Surrogate-model predictions

## θ-Al2O3, O on Al's site next to Te on O's site
surrogate HSE06 results
binding energy (positive if they attract) (Fermi level at mid-gap): 2.81 eV